Surrogate-model predictions

{"formula": "monoclinic HfO2", "case": "C replacing O paired with Li replacing Hf", "xc": "surrogate HSE06", "binding energy (C_O^{0} + Li_Hf^{-3} → (C_O-Li_Hf)^{-3}, energy released on pairing) [eV]": 0.65}
{"formula": "bixbyite In2O3", "sg": "Ia-3", "case": "Ag replacing In paired with P replacing In", "xc": "ML-predicted HSE06", "binding energy (Ag_In^{-2} + P_In^{+2} → (Ag_In-P_In)^{0}, energy released on pairing) [eV]": 1.89}
{"formula": "2H-AlN", "case": "P replacing Al paired with Zn replacing Al", "xc": "estimated HSE06", "binding energy (P_Al^{0} + Zn_Al^{-1} → (P_Al-Zn_Al)^{-1}, energy released on pairing) [eV]": 0.28}
{"formula": "diamond cubic Si", "sg": "Fd-3m", "case": "Pd on a lattice site paired with a Si vacancy", "xc": "ML-HSE06", "binding energy (p-type limit, EF = Ev, energy released on pairing) [eV]": 1.71}
{"formula": "alpha-quartz SiO2", "case": "Ca replacing Si paired with Cd replacing Si", "xc": "surrogate HSE06", "binding energy (neutral defects, energy released on pairing) [eV]": 2.93}
{"formula": "zincblende GaAs", "sg": "F-43m", "case": "N replacing As paired with Ti replacing Ga", "xc": "estimated HSE06", "binding energy (N_As^{0} + Ti_Ga^{0} + e⁻ → (N_As-Ti_Ga)^{-1}, energy released on pairing) [eV]": 0.34}
{"formula": "beta-Si3N4", "sg": "P63/m", "case": "B replacing Si paired with Be replacing Si", "xc": "ML-HSE06", "binding energy (B_Si^{0} + Be_Si^{0} → (B_Si-Be_Si)^{0}, energy released on pairing) [eV]": 0.95}
{"formula": "monoclinic ZrO2", "sg": "P21/c", "case": "Ga on O's site next to Ti on Zr's site", "xc": "estimated HSE06", "binding energy (Ga_O^{+1} + Ti_Zr^{0} → (Ga_O-Ti_Zr)^{+1}, energy released on pairing) [eV]": 1.32}
{"formula": "wurtzite GaN", "sg": "P63mc", "case": "La replacing Ga paired with Ni replacing Ga", "xc": "estimated HSE06", "binding energy (La_Ga^{0} + Ni_Ga^{-1} → (La_Ga-Ni_Ga)^{-1}, energy released on pairing) [eV]": 0.14}
{"formula": "wurtzite BeO", "sg": "P63mc", "case": "Li replacing Be paired with Y replacing Be", "xc": "ML-estimated HSE06", "binding energy (Li_Be^{-1} + Y_Be^{-1} → (Li_Be-Y_Be)^{-2}, energy released on pairing) [eV]": -0.09}
{"formula": "θ-Al2O3", "case": "C replacing Al paired with Sc replacing Al", "xc": "ML-estimated HSE06", "binding energy (neutral defects, energy released on pairing) [eV]": 0.4}
{"formula": "h-BN", "sg": "P63/mmc", "case": "Ca replacing B paired with interstitial Mn", "xc": "ML-predicted HSE06", "binding energy (Ca_B^{-1} + Mn_i^{+1} → (Ca_B-Mn_i)^{0}, energy released on pairing) [eV]": 2.27}
{"formula": "ZrHfO4", "sg": "Pc", "case": "C replacing O paired with Ta replacing Zr, chemically ordered alloy", "xc": "ML-predicted HSE06", "binding energy (C_O^{-2} + Ta_Zr^{-3} → (C_O-Ta_Zr)^{-5}, energy released on pairing) [eV]": -0.32}
{"formula": "4H-SiC", "case": "Mg replacing C paired with interstitial Cr", "xc": "ML-estimated HSE06", "binding energy (Mg_C^{+1} + Cr_i^{+2} → (Mg_C-Cr_i)^{+3}, energy released on pairing) [eV]": 1.02}
{"formula": "monoclinic Ga2O3", "case": "Cl replacing O paired with Mo replacing Ga", "xc": "estimated HSE06", "binding energy (n-type limit, EF = Ec, energy released on pairing) [eV]": 0.02}
{"formula": "B4 ZnO", "case": "Ta replacing Zn paired with an O monovacancy", "xc": "surrogate HSE06", "binding energy (Ta_Zn^{+1} + V_O^{0} → (Ta_Zn-V_O)^{+1}, energy released on pairing) [eV]": 0.17}
{"formula": "hafnon (HfSiO4)", "case": "Sc replacing Si paired with W replacing Si", "xc": "surrogate HSE06", "binding energy (Sc_Si^{-1} + W_Si^{+1} → (Sc_Si-W_Si)^{0}, energy released on pairing) [eV]": 0.36}
{"formula": "zincblende ZnS", "case": "Br replacing S paired with P replacing S", "xc": "surrogate HSE06", "binding energy (neutral defects, energy released on pairing) [eV]": 3.12}
{"formula": "cubic diamond (C)", "case": "S on a lattice site paired with Zr on a lattice site", "xc": "ML-HSE06", "binding energy (S_C^{-1} + Zr_C^{0} → (S_C-Zr_C)^{-1}, energy released on pairing) [eV]": 1.59}
{"formula": "zinc-blende InP", "sg": "F-43m", "case": "interstitial K next to interstitial Mn", "xc": "ML-estimated HSE06", "binding energy (K_i^{+1} + Mn_i^{0} → (K_i-Mn_i)^{+1}, energy released on pairing) [eV]": 0.16}
{"formula": "MgO", "sg": "Fm-3m", "case": "La on Mg's site next to a vacancy of O", "xc": "surrogate HSE06", "binding energy (La_Mg^{+1} + V_O^{0} → (La_Mg-V_O)^{+1}, energy released on pairing) [eV]": 0.45}
{"formula": "rutile SnO2", "sg": "P42/mnm", "case": "Si replacing Sn paired with interstitial H", "xc": "surrogate HSE06", "binding energy (EF = Ev + Eg/2, energy released on pairing) [eV]": 0.49}
{"formula": "C-type Y2O3", "case": "Ge replacing Y paired with Ti replacing Y", "xc": "surrogate HSE06", "binding energy (Ge_Y^{-1} + Ti_Y^{+1} → (Ge_Y-Ti_Y)^{0}, energy released on pairing) [eV]": 0.67}
{"formula": "rutile GeO2", "case": "interstitial Co paired with interstitial N", "xc": "estimated HSE06", "binding energy (neutral defects, energy released on pairing) [eV]": 2.46}